1. K2NaMnCl6 (space group Pm): ML-r2SCAN+rVV10 bulk modulus 20.1 GPa
2. Sr$_{2}$CaIrO$_{6}$ (space group #156): ML-r2SCAN+rVV10 bulk modulus 120 GPa
3. Sr$_{2}$Bi$_{2}$MgTi$_{3}$O$_{12}$ (space group #5): ML-r²SCAN bulk modulus 95 GPa
4. Rb2GeTe3O12 (space group R-3m): ML-r²SCAN bulk modulus 123 GPa
5. Mg$_{6}$Zr$_{2}$ON (space group #225): ML-r²SCAN bulk modulus 83 GPa
6. Ca$_{4}$Pd$_{4}$Ge$_{3}$ (space group #15): ML-r²SCAN bulk modulus 75 GPa
7. K$_{2}$PtBr$_{4}$ (space group #123): ML-r2SCAN+rVV10 bulk modulus 15.9 GPa
8. LaNiAgAl$_{2}$ (space group #129): ML-r²SCAN bulk modulus 89 GPa
9. LaAg$_{4}$Yb (space group #65): ML-r²SCAN bulk modulus 67 GPa
10. Ce$_{12}$CoNb$_{3}$O$_{28}$ (space group #1): ML-r²SCAN bulk modulus 136 GPa
11. Rb12Na6In3Te8Se4Cl3 (space group P63mc): ML-r2SCAN+rVV10 bulk modulus 18.7 GPa
12. IrGaSn (space group #216): ML-GGA-PBEsol bulk modulus 140 GPa